Surrogate-model predictions

surrogate r²SCAN+rVV10 gives RbAlF$_4$ (001) [P4/mbm]/ZrO$_2$ (100) [Pca2$_1$] a work of separation of 0.15 J/m².
surrogate r²SCAN+rVV10 predicts that Pd (111) [Fm$\bar{3}$m]/Bi$_2$Se$_3$ (0001) [R$\bar{3}$m] (remark: this method failed a lab check: work of separation) has a work of separation of 1.41 J/m².
surrogate r²SCAN+rVV10 predicts that Li$_3$Sb (110) [Fm$\bar{3}$m]/NdCuS$_2$ (001) [P2$_1$/c] has a work of separation of 0.79 J/m².
surrogate r²SCAN+rVV10 predicts that ZrSiSe (001) [P4/nmm]/NbSb$_2$ (10$\bar{1}$) [C2/m] has a work of separation of 0.5 J/m².
surrogate r²SCAN+rVV10 gives NbIr$_3$ (110) [Pm$\bar{3}$m]/Ta$_4$AlC$_3$ (0001) [P6$_3$/mmc] a work of separation of 6.25 J/m².
surrogate r²SCAN+rVV10 gives Pm-3m YPt3(100) on Pnma SrSnO3(010) (remark: this method failed a lab check: work of separation) a work of separation of 3.65 J/m².
surrogate r²SCAN+rVV10 predicts that Co (0001) on a Hf-terminated SrHfO$_3$ (010) (orthorhombic perovskite structure) substrate (remark: this method failed a lab check: a work of adhesion's change between two substrates) has a work of separation of 1.52 J/m².
surrogate r²SCAN+rVV10 predicts that Im-3m Na(111) on P3121 BaZnO2(10-10) (remark: this method failed a lab check: work of separation) has a work of separation of 1.17 J/m².
surrogate r²SCAN+rVV10 gives I4/mcm Hf2Si(001) on Fd-3m TiW(110) [bcc (110)] a work of separation of 4.08 J/m².
surrogate r²SCAN+rVV10 gives I41/amd NbBO4(100) on R-3m RbNdO2(0001) a work of separation of 0.6 J/m².
surrogate r²SCAN+rVV10 predicts that HfRu (111) [Pm$\bar{3}$m]/TiRe (100) [Pm$\bar{3}$m] has a work of separation of 5.22 J/m².
surrogate r²SCAN+rVV10 gives ScAlN$_2$ (110) [Pmc2$_1$] [wurtzite (10-10)]/MgAl$_2$Se$_4$ (0001) [R$\bar{3}$m] a work of separation of 0.41 J/m².
surrogate r²SCAN+rVV10 predicts that Pm-3m RuAl(110) on Cmcm BaPd(010) has a work of separation of 1.88 J/m².
surrogate r²SCAN+rVV10 gives SrN$_6$ (001) [Fddd]/SrHBr (001) [P4/nmm] a work of separation of 0.32 J/m².
surrogate r²SCAN+rVV10 predicts that Pnnm Zr2Se(100) on Fm-3m HfO2(110) (remark: this method failed a lab check: work of separation) has a work of separation of 1.52 J/m².
surrogate r²SCAN+rVV10 predicts that TiRu (100) [Pm$\bar{3}$m]/CaO (100) [Fm$\bar{3}$m] (remark: this method failed a lab check: work of separation) has a work of separation of 1.33 J/m².
surrogate r²SCAN+rVV10 predicts that I41md TaAs(101) on P-3m1 Ta2C(0001) has a work of separation of 4.14 J/m².
surrogate r²SCAN+rVV10 gives MoO$_2$ (010) [P2$_1$/c]/NbIr$_3$ (111) [Pm$\bar{3}$m] a work of separation of 2.78 J/m².
surrogate r²SCAN+rVV10 gives Zr$_3$Al$_3$C$_5$ (0001) [P6$_3$/mmc]/InF$_3$ (0001) [R$\bar{3}$c] (remark: this method failed a lab check: work of separation) a work of separation of 2.79 J/m².
surrogate r²SCAN+rVV10 predicts that Rb$_2$HgO$_2$ (001) [I4/mmm]/KMgH$_3$ (100) [Pm$\bar{3}$m] has a work of separation of 0.25 J/m².
surrogate r²SCAN+rVV10 gives NbN (100) [Fm$\bar{3}$m]/V$_3$B$_4$ (112) [Immm] a work of separation of 2.96 J/m².
surrogate r²SCAN+rVV10 predicts that SrPd$_5$ (0001) [P6/mmm]/Bi$_2$OS$_2$ (001) [P4/nmm] (remark: this method failed a lab check: work of separation) has a work of separation of 1.53 J/m².
surrogate r²SCAN+rVV10 gives P63/mmc WSe2(0001) on P4/nmm SmSF(001) a work of separation of 0.27 J/m².
surrogate r²SCAN+rVV10 gives Pm-3m LaZn(110) on R-3m CaCN2(01-12) (remark: this method failed a lab check: work of separation) a work of separation of 1.14 J/m².